Approximate values from a learned model for known or invented materials.

LaO9Ra3Ru2 [Amm2] by ML-r2SCAN+U (remark: without LO-TO splitting) => maximum zone-center phonon frequency (no LO-TO splitting) 755 cm⁻¹
Bi2SrTe4 [P4/nbm] by ML-r2SCAN+rVV10 (remark: without LO-TO splitting) => maximum zone-center phonon frequency (no LO-TO splitting) 150 cm⁻¹
LuN2Sc [R-3m] by ML-DFT-r2SCAN (remark: without LO-TO splitting) => maximum zone-center phonon frequency (no LO-TO splitting) 569 cm⁻¹
Li12Hf3N9O4 [C2/m] by ML-DFT-r2SCAN (remark: without LO-TO splitting) => maximum zone-center phonon frequency (no LO-TO splitting) 1343 cm⁻¹
Cl5Cs2IrO [Cmcm] by ML-r2SCAN+rVV10 (remark: without LO-TO splitting) => maximum zone-center phonon frequency (no LO-TO splitting) 815 cm⁻¹
half-Heusler PbPtZr by ML-DFT-r2SCAN (remark: without LO-TO splitting) => maximum zone-center phonon frequency (no LO-TO splitting) 175 cm⁻¹
Mg2O4Sr [Pbcm] by ML-r2SCAN+U (remark: without LO-TO splitting) => maximum zone-center phonon frequency (no LO-TO splitting) 833 cm⁻¹
Na4LiMnOF5 [R3m] by ML-r2SCAN+U (remark: without LO-TO splitting) => maximum zone-center phonon frequency (no LO-TO splitting) 547 cm⁻¹
Nb3O6Y [P63/mcm] by ML-r2SCAN+U (remark: without LO-TO splitting) => maximum zone-center phonon frequency (no LO-TO splitting) 710 cm⁻¹
NdNi4O8 [R-3m] by ML-PBEsol+U (remark: without LO-TO splitting) => maximum zone-center phonon frequency (no LO-TO splitting) 650 cm⁻¹
Ca3O6RhY [P-3m1] by ML-r2SCAN+U (remark: without LO-TO splitting) => maximum zone-center phonon frequency (no LO-TO splitting) 628 cm⁻¹
MnNi3O12Zr4 [R-3c] by ML-r2SCAN+U (remark: without LO-TO splitting) => maximum zone-center phonon frequency (no LO-TO splitting) 709 cm⁻¹
AlBaLuSe4 [P4/nbm] by ML-r2SCAN+rVV10 (remark: without LO-TO splitting) => maximum zone-center phonon frequency (no LO-TO splitting) 398 cm⁻¹
CaSiN2 [C2] by ML-DFT-r2SCAN (remark: without LO-TO splitting) => maximum zone-center phonon frequency (no LO-TO splitting) 1013 cm⁻¹
InN4ScY2 [Pc] by ML-DFT-r2SCAN (remark: without LO-TO splitting) => maximum zone-center phonon frequency (no LO-TO splitting) 621 cm⁻¹
LaNiO [R-3m] by ML-DFT-r2SCAN (remark: without LO-TO splitting) => maximum zone-center phonon frequency (no LO-TO splitting) 409 cm⁻¹
Ge2O6Pb [P-31m] by ML-B3LYP (remark: without LO-TO splitting) => maximum zone-center phonon frequency (no LO-TO splitting) 721 cm⁻¹
Ba3VBi5As2 [P-6m2] by ML-DFT-r2SCAN (remark: without LO-TO splitting) => maximum zone-center phonon frequency (no LO-TO splitting) 224 cm⁻¹
CoAl5(BO3)6 [P-1] by ML-DFT-r2SCAN (remark: without LO-TO splitting) => maximum zone-center phonon frequency (no LO-TO splitting) 1387 cm⁻¹
zinc(II) chloride (ZnCl2) [I41/acd] by ML-r2SCAN+rVV10 (remark: without LO-TO splitting) => maximum zone-center phonon frequency (no LO-TO splitting) 339 cm⁻¹
lithium indium disulfide (LiInS2) [R3c] by ML-DFT-r2SCAN (remark: without LO-TO splitting) => maximum zone-center phonon frequency (no LO-TO splitting) 381 cm⁻¹
AlGeIn3LiSb3 [Pmn21] by ML-DFT-r2SCAN (remark: without LO-TO splitting) => maximum zone-center phonon frequency (no LO-TO splitting) 366 cm⁻¹
ZnNi3O4 [Pm-3m] by ML-r2SCAN+U (remark: without LO-TO splitting) => maximum zone-center phonon frequency (no LO-TO splitting) 491 cm⁻¹
B3N5Sc2 [P21/c] by ML-DFT-r2SCAN (remark: without LO-TO splitting) => maximum zone-center phonon frequency (no LO-TO splitting) 1452 cm⁻¹